Estimated by a model fitted to DFT

- La(001)/HfN(001) (rock salt structure): ML-predicted r2SCAN+rVV10 (remark: this method has passed no lab check, and failed one on pairs that react) work of separation 1.99 J/m2